| compound | space group | case | method | lattice thermal conductivity in 100 nm grains [W/(m K)] |
|---|---|---|---|---|
| SrB5C2N3 | #81 | T/K = 300 | ML-r2SCAN meta-GGA | 19.1 |
| CaMoO4 | Cmcm | at 300 K | ML-r2SCAN meta-GGA | 3.92 |